# Values estimated by a neural network for real and hypothetical materials (not simulated directly)

At the ML-r2SCAN level, a neutral Ru vacancy (Vac_Ru) in Ti3VRu9C7 (P3m1) (Ru-rich) shows an E_f of 1.80 eV.
According to ML-HSE06, the (11-20) surface of Ca(OH)I (P63mc) (from the bulk band edges) has an ionization potential (IP) of 6.37 eV.
At the ML-HSE06 level, La16Mo7O44(SeO4) (Cm) shows an estimated band gap of 4.78 eV.
At the ML-r²SCAN with hybrid band edges level, an amorphous B0.7Ge0.3O1.65 gate dielectric on 4H-SiC (remark: a learned potential made the glass; this method failed a lab check) shows a ΔEc (B0.7Ge0.3O1.65 minus 4H-SiC) of 2.32 eV.
According to ML-HSE06 on a learned potential's paths, O migration by the vacancy mechanism in La14In2Se3O21 (C2/c) (charge: -2, path: the easiest) has an Em of 0.72 eV.
At the ML-HSE06 + spin-orbit coupling level, the In0.5Al0.1875Ga0.3125Sb/Cd0.6875Mg0.3125Se0.125Te0.875 heterojunction, (001) orientation, at the in-plane lattice constant of CdTe (remark: this method failed a lab check) shows a VBO (In0.5Al0.1875Ga0.3125Sb − Cd0.6875Mg0.3125Se0.125Te0.875) of 0.92 eV.
At the ML model of a dielectric-dependent hybrid + spin-orbit coupling level, the β-Ga1.25Al0.75O3/β-In0.5Al1.5O3 heterojunction, (010) orientation, at the in-plane lattice constant of β-Al0.5Ga1.5O3 (remark: this method failed a lab check) shows a CBO (β-Al1.5In0.5O3 − β-Al0.75Ga1.25O3) of -0.04 eV.
At the ML model of a learned potential level, amorphous silicon tantalum scandium oxide (Ta/(Si+Ta+Sc) = 0.3, Sc/(Si+Ta+Sc) = 0.05) shows a volumetric mass density of 3.70 g/cm^3.
At the ML-r²SCAN+rVV10 level, Rb2Pb3(CO3)3F2 (P63/mmc) (remark: without LO-TO splitting) shows a top zone-centre optical mode of 1477 cm^-1.
At the ML-r2SCAN level, ordered Mg0.75Cd0.25Ga2O4 (P1) (temperature: 300) shows a mean κ_lat at room temperature with no phonon–isotope scattering (r2SCAN phonon BTE) of 11.1 W/mK.
At the ML-HSE06 on a learned potential's paths level, O vacancy hopping in Cs4FeCu5RuO10 (P21/c) (ion charge: -2, path: the easiest) shows an Em of 0.99 eV.
At the ML-r²SCAN+rVV10 level, amorphous C64Si25H6N5 at 3.284 g/cm³ (remark: a learned potential made the glass) shows a Young's modulus of 419 GPa.
According to ML-r2SCAN, BaSrMgSe3 (Cmcm) has a conduction-band effective mass of 0.47 m0.
According to an ML model of a dielectric-dependent hybrid + spin-orbit coupling, the AgNbO3/Pb0.5Ba0.5HfO3 heterojunction, (001) orientation, at the in-plane lattice constant of K0.5Na0.5Nb0.5Sb0.5O3 (remark: this method failed a lab check) has a VBO (AgNbO3 − Ba0.5Pb0.5HfO3) of 0.18 eV.
At the ML-r2SCAN level, Hf2RhAl (Cmcm) shows a K0 of 145 GPa.
According to ML-r²SCAN+rVV10, CsHg2Br4 (P1) has a mh* of 2.13 m0.
According to ML-r²SCAN+rVV10 with HSE06 band edges, Pmc21 ScAlN2(110) [wurtzite (10-10)] grown on Fm-3m RbBr(100) has a VBO (ScAlN2 − RbBr) of 2.14 eV.
According to ML-r2SCAN, the (100) surface plane of Ba2AsBr (P21) has an ionization potential (IP) of 3.24 eV.
According to an ML model of the study of adsorption in HSE06 (starting from r²SCAN+rVV10's structures), the (10-10) surface of Zr6VBi2 (P-62m) has a ΔE_S* (HSE06) of -3.69 eV.
According to ML-r2SCAN, amorphous Si78Y19Sr3 oxide (remark: a learned potential made the glass) has an E_form of -3.09 eV atom⁻¹.
According to ML-r2SCAN, Sc3Os2Cu (Pbca) has an E_form of -0.39 eV atom⁻¹.
According to ML-r2SCAN, a Ti5Sn3 contact to AlN(0001) has a specific interfacial energy of 1.89 J/m2.
At the ML-r2SCAN level, ordered WAs2Te1.5Se0.5 (Pm) (temperature: 300) shows a mean κ_lat at room temperature with no phonon–isotope scattering (r2SCAN phonon BTE) of 8.1 W/mK.
According to ML-r2SCAN, a Mo3Ge contact to GaAs(100) has a specific interfacial energy of 1.41 J/m2.
At the ML-r²SCAN+rVV10 level, amorphous indium hafnium gallium oxide (Hf/(In+Hf+Ga) = 0.42, Ga/(In+Hf+Ga) = 0.1) (remark: a learned potential made the glass) shows a volumetric mass density of 7.85 g/cm^3.
According to ML-r2SCAN, the (011) surface of CuSi4BPb2O12 (P1) has an ionization potential (IP) of 5.29 eV.
At the ML-HSE06 + spin-orbit coupling level, the Ga0.5In0.5As/In0.1875Al0.8125As0.625P0.375 heterojunction, (001) orientation, at the in-plane lattice constant of InP (remark: this method failed a lab check) shows a CBO (In0.1875Al0.8125As0.625P0.375 − In0.5Ga0.5As) of 0.58 eV.
At the ML-r²SCAN+rVV10 with HSE06 band edges level, Al(001) deposited on SrO-terminated cubic perovskite-structured SrTiO3(001) shows a Schottky barrier to the conduction band of 0.09 eV.
According to ML-r2SCAN, the (100) surface of YRh2Ge2 (P4/nmm) has a work function Φ of 4.23 eV.
According to ML-HSE06, an As-on-Se substitution (AsSe) in InGeSe (R-3m) (remark: further charges may be stable) has a (0/-) thermodynamic transition level above the valence band edge of 0.02 eV.
At the ML-r²SCAN+rVV10 level, LiSn3N4 (Pca21) shows a shear modulus G of 47.7 GPa.
At the ML-r2SCAN level, Cu5Nb8O24 (P2/m) shows an E_form of -2.34 eV atom⁻¹.